- Ga gate electrode on a-Al₂O₃: ML-r²SCAN (remark: a learned potential made the glass) unrelaxed work of separation 0.7 J m⁻²
- Re3Cr on amorphous Al2O3: ML-r²SCAN (remark: a learned potential made the glass) unrelaxed work of separation 2.4 J m⁻²
- Bi₃Ni gate electrode on a-Al₂O₃: ML-r²SCAN (remark: a learned potential made the glass) unrelaxed work of separation 0.2 J m⁻²
- Nb₃Re gate electrode on a-HfO₂: ML-r²SCAN (remark: a learned potential made the glass) unrelaxed work of separation 3.1 J m⁻²
- Mg₃Zn gate electrode on a-ZrO₂: ML-r²SCAN (remark: a learned potential made the glass) unrelaxed work of separation 1.9 J m⁻²
- In3Ru on amorphous HfSiO4: ML-r²SCAN (remark: a learned potential made the glass) unrelaxed work of separation 0.3 J m⁻²
- crystalline VRuC2 on amorphous HfO2: ML-r²SCAN (remark: a learned potential made the glass) unrelaxed work of separation 1.3 J m⁻²
- PtSr gate electrode on a-SiO₂: ML-r²SCAN (remark: a learned potential made the glass) unrelaxed work of separation 1.7 J m⁻²
- crystalline W₃TiN₄ gate electrode on a-ZrO₂, interfacial oxygen 4.5 nm⁻²: ML-r²SCAN (remark: a learned potential made the glass) unrelaxed work of separation 4.6 J m⁻²
- Zn₃Mn gate electrode on a-SiO₂: ML-r²SCAN (remark: a learned potential made the glass) unrelaxed work of separation 0.1 J m⁻²
- crystalline VW gate electrode on a-HfO₂: ML-r²SCAN (remark: a learned potential made the glass) unrelaxed work of separation 3.2 J m⁻²
- crystalline ZrZnN₂ gate electrode on a-HfO₂, interfacial oxygen 7 nm⁻²: ML-r²SCAN (remark: a learned potential made the glass) unrelaxed work of separation 3.6 J m⁻²
- largely disordered Pt₃Ba gate electrode on a-HfO₂, interfacial oxygen 4.5 nm⁻²: ML-r²SCAN (remark: a learned potential made the glass) unrelaxed work of separation 2.7 J m⁻²
- Mn₃Ir gate electrode on a-SiO₂: ML-r²SCAN (remark: a learned potential made the glass) unrelaxed work of separation 1.1 J m⁻²
- largely disordered NiZr gate electrode on a-HfO₂: ML-r²SCAN (remark: a learned potential made the glass) unrelaxed work of separation 3.8 J m⁻²
- Ta₃Zr gate electrode on a-HfSiO₄: ML-r²SCAN (remark: a learned potential made the glass) unrelaxed work of separation 2.4 J m⁻²
- Ir₃Ru gate electrode on a-Al₂O₃, interfacial oxygen 7 nm⁻²: ML-r²SCAN (remark: a learned potential made the glass) unrelaxed work of separation 1.5 J m⁻²
- Au₃Pd gate electrode on a-HfO₂: ML-r²SCAN (remark: a learned potential made the glass) unrelaxed work of separation 0.7 J m⁻²
- GaPt gate electrode on a-Al₂O₃, interfacial oxygen 2 nm⁻²: ML-r²SCAN (remark: a learned potential made the glass) unrelaxed work of separation 2.0 J m⁻²
- largely disordered La3Ir on amorphous Al2O3 with 7 O/nm² between them: ML-r²SCAN (remark: a learned potential made the glass) unrelaxed work of separation 3.0 J m⁻²
- largely disordered Mo₃W gate electrode on a-Al₂O₃, interfacial oxygen 7 nm⁻²: ML-r²SCAN (remark: a learned potential made the glass) unrelaxed work of separation 1.9 J m⁻²
- RuHf on amorphous ZrO2: ML-r²SCAN (remark: a learned potential made the glass) unrelaxed work of separation 3.7 J m⁻²
- Ti₃Zr gate electrode on a-SiO₂: ML-r²SCAN (remark: a learned potential made the glass) unrelaxed work of separation 3.4 J m⁻²
- TaLa gate electrode on a-SiO₂: ML-r²SCAN (remark: a learned potential made the glass) unrelaxed work of separation 2.4 J m⁻²
- AlV gate electrode on a-Al₂O₃, interfacial oxygen 7 nm⁻²: ML-r²SCAN (remark: a learned potential made the glass) unrelaxed work of separation 2.1 J m⁻²
- MgMo on amorphous HfO2 with 7 O/nm² between them: ML-r²SCAN (remark: a learned potential made the glass) unrelaxed work of separation 3.2 J m⁻²
- crystalline W₃Ag gate electrode on a-HfO₂: ML-r²SCAN (remark: a learned potential made the glass) unrelaxed work of separation 2.5 J m⁻²
- Mn3Re on amorphous Al2O3: ML-r²SCAN (remark: a learned potential made the glass) unrelaxed work of separation 2.2 J m⁻²
- Pd₃Co gate electrode on a-SiO₂: ML-r²SCAN (remark: a learned potential made the glass) unrelaxed work of separation 0.5 J m⁻²
- RuTi on amorphous Al2O3: ML-r²SCAN (remark: a learned potential made the glass) unrelaxed work of separation 2.9 J m⁻²
- Pt₃Sc gate electrode on a-Al₂O₃: ML-r²SCAN (remark: a learned potential made the glass) unrelaxed work of separation 2.0 J m⁻²
- Lu₃Pt gate electrode on a-SiO₂: ML-r²SCAN (remark: a learned potential made the glass) unrelaxed work of separation 3.0 J m⁻²